{"compound": "Ba2CaAl2P4", "space_group": "C2/m", "system": "Si on Al's site", "method": "ML-HSE06 hybrid DFT", "remark": "further charges may be stable", "charge-state transition level (+/0) referenced to the VBM [eV]": 1.00}
{"compound": "BaSrAu4", "space_group": "Immm", "system": "(123) surface", "method": "an ML model of the study of adsorption in HSE06+D4 (starting from r2SCAN's structures)", "adsorption energy E_ads of NH3 calculated using HSE06 with the D4 dispersion correction [eV]": -0.76}
{"compound": "Tl(0001)/1L-MoSSe (Se side down) contact", "method": "ML-r2SCAN+rVV10 with HSE06 band edges", "remark": "this method failed a lab check", "n-SBH [eV]": 0.45}
{"compound": "HfO2–Ta2O5–GeO2 glass (71.6 mol% HfO2, 23.5 mol% Ta2O5, 4.9 mol% GeO2)", "method": "ML-r2SCAN+rVV10", "remark": "a learned potential made the glass", "per-atom formation energy [eV/atom]": -3.37}
{"compound": "AgCdAlSe3", "space_group": "Cm", "method": "ML-r2SCAN+rVV10", "predicted band-gap energy [eV]": 0.82}
{"compound": "cubic AgIn7", "space_group": "Fm-3m, cubic", "system": "(111) face", "method": "ML-RPBE", "RPBE-calculated adsorption energy E_ads for CO [eV]": 0.00}
{"compound": "Ag(100)/1L-Sb2Te3 contact", "method": "ML-r2SCAN+rVV10", "work per unit area to rigidly separate the interface [J m-2]": 0.85}
{"compound": "RuZn3 on AlGaAs2(001)", "method": "ML-r2SCAN meta-GGA", "γ_int [J m-2]": 0.91}
{"compound": "trigonal Ba3ScSn2O9", "space_group": "P-3m1, trigonal", "method": "ML-r2SCAN meta-GGA", "B0 [GPa]": 146}
{"compound": "Fe(110) on YOF(0001) (rhombohedral oxyfluoride structure)", "method": "ML-r2SCAN+rVV10", "remark": "this method failed a lab check", "interfacial work of separation [J m-2]": 0.56}
{"compound": "SrCa2CoF8", "space_group": "P2/m", "method": "ML-HSE06 hybrid DFT", "predicted band-gap energy [eV]": 5.58}
{"compound": "amorphous Ge35Sb31Se17Te17", "method": "ML-r2SCAN+rVV10", "remark": "a learned potential made the glass", "Young's modulus (Y) [GPa]": 32.1}
{"compound": "Si0.4375Ge0.53125Sn0.03125/Si0.78125Ge0.21875 on Si(110)", "method": "ML-HSE06 with spin–orbit coupling", "remark": "this method failed a lab check", "barrier height for electrons going from Si0.4375Ge0.53125Sn0.03125 to Si0.78125Ge0.21875 [eV]": 0.01}
{"compound": "Ba2ZrO4", "space_group": "I4/mmm", "method": "ML-DD-RSH-CAM with spin-orbit coupling", "predicted band-gap energy [eV]": 5.89}
{"compound": "ZrO2–P2O5–SiO2 glass (66.3 mol% ZrO2, 18.3 mol% P2O5, 15.4 mol% SiO2)", "method": "ML-r2SCAN meta-GGA", "remark": "a learned potential made the glass", "static relative permittivity": 11.9}
{"compound": "Sr5Ta6Se7O41", "space_group": "Ama2", "system": "(100) surface, from the bulk band edges", "method": "ML-HSE06 hybrid DFT", "ionization potential (IP) [eV]": 8.34}